These calculated values have been blurred a little, so none is exact

diamond cubic elemental silicon, substitutional As impurity next to a substitutional P impurity (As(Si)–P(Si)); approximate DFT-HSE06; (+1/0) thermodynamic transition level above the valence band edge: 1.09 eV